Estimates for ideal, clean interfaces

estimated r2SCAN+rVV10 run on LaMg(111)/Zr(10-11) interface finished: W_sep = 2.17 J m⁻²
estimated r2SCAN+rVV10 run on YN(100)/Ca3VN3(100) interface finished: W_sep = 0.43 J m⁻²
estimated r2SCAN+rVV10 run on SrMg2As2(0001)/Ag3PS4(010) interface finished: W_sep = 0.74 J m⁻²
estimated r2SCAN+rVV10 run on P63/mcm Zr5Si3(0001) on P-6m2 WC(10-11) finished: W_sep = 4.13 J m⁻²
estimated r2SCAN+rVV10 run on Al(110)/AgInO2(01-12) interface (remark: this method failed a lab check: work of separation) finished: W_sep = 1.88 J m⁻²
estimated r2SCAN+rVV10 run on Pm-3m YbHg(110) on F-43m LuNiSb(110) (remark: this method failed a lab check: work of separation) finished: W_sep = 2.04 J m⁻²
estimated r2SCAN+rVV10 run on V2C(110)/fcc Co(100) interface finished: W_sep = 4.89 J m⁻²
estimated r2SCAN+rVV10 run on In4Te3(010)/ScPdSb(100) interface finished: W_sep = 0.74 J m⁻²
estimated r2SCAN+rVV10 run on Zn(0001) on LaInO3(100) (orthorhombic perovskite structure) (remark: this method failed a lab check: a work of adhesion's change between two substrates) finished: W_sep = 1.06 J m⁻²
estimated r2SCAN+rVV10 run on C2/m TaTe2(20-1) on R-3m AgScO2(0001) (remark: this method failed a lab check: work of separation) finished: W_sep = 1.08 J m⁻²
estimated r2SCAN+rVV10 run on Ta5B6(010)/cubic CdSe(110) interface (remark: this method failed a lab check: work of separation) finished: W_sep = 1.22 J m⁻²
estimated r2SCAN+rVV10 run on I4/m Ti5Te4(110) on Immm Nb3B4(001) finished: W_sep = 2.11 J m⁻²
estimated r2SCAN+rVV10 run on Fm-3m ScB12(110) on Cmcm HfSi2(010) finished: W_sep = 3.96 J m⁻²
estimated r2SCAN+rVV10 run on Imma Zn2SnO4(101) [spinel (111)] on Pmc21 AlGaN2(010) [wurtzite (10-10)] finished: W_sep = 2.17 J m⁻²
estimated r2SCAN+rVV10 run on Pmn21 WTe2(001) on P42/nmc HfO2(101) (remark: this method failed a lab check: work of separation) finished: W_sep = 0.45 J m⁻²
estimated r2SCAN+rVV10 run on BaSnO3(110)/BiSe2(100) interface finished: W_sep = 1.4 J m⁻²
estimated r2SCAN+rVV10 run on KErTe2(10-14)/BeO2H2(001) interface finished: W_sep = 0.77 J m⁻²
estimated r2SCAN+rVV10 run on TaAs(001)/Hf2Si(101) interface finished: W_sep = 4.77 J m⁻²
estimated r2SCAN+rVV10 run on Ta2N(0001)/BaTe3(101) interface (remark: this method failed a lab check: work of separation) finished: W_sep = 2.91 J m⁻²
estimated r2SCAN+rVV10 run on Fm-3m Ir(100) on I4/mcm CoSn2(100) finished: W_sep = 3.61 J m⁻²
estimated r2SCAN+rVV10 run on Ta5N6(0001)/VIr3(111) interface finished: W_sep = 3.33 J m⁻²
estimated r2SCAN+rVV10 run on Ir2P(100)/VB2(10-11) interface finished: W_sep = 5.02 J m⁻²
estimated r2SCAN+rVV10 run on Fddd RuAl2(111) on Cmcm DyCl3(001) finished: W_sep = 0.7 J m⁻²
estimated r2SCAN+rVV10 run on Co2B(211)/Nb6C5(11-1) interface finished: W_sep = 3.32 J m⁻²
estimated r2SCAN+rVV10 run on P63/mmc MoTe2(0001) on F-43m BP(111)B finished: W_sep = 0.4 J m⁻²
estimated r2SCAN+rVV10 run on P6222 TaGe2(10-11) on Pbcn Mo2C(010) finished: W_sep = 3.7 J m⁻²
estimated r2SCAN+rVV10 run on Pnnm CuSe2(101) on P-31m CdAs2O6(10-11) (remark: this method failed a lab check: work of separation) finished: W_sep = 0.3 J m⁻²
estimated r2SCAN+rVV10 run on Cmcm ScGe(111) on Fm-3m PrH2(110) finished: W_sep = 1.3 J m⁻²
estimated r2SCAN+rVV10 run on CoPt(100)/YGe3(021) interface finished: W_sep = 3.47 J m⁻²
estimated r2SCAN+rVV10 run on MoP(10-11)/LiI(110) interface (remark: this method failed a lab check: work of separation) finished: W_sep = 0.91 J m⁻²
estimated r2SCAN+rVV10 run on Pd(111)/CaI2(0001) interface (remark: this method failed a lab check: work of separation) finished: W_sep = 0.56 J m⁻²
estimated r2SCAN+rVV10 run on Pt3Ge(211)/SrPd5(0001) interface finished: W_sep = 3.3 J m⁻²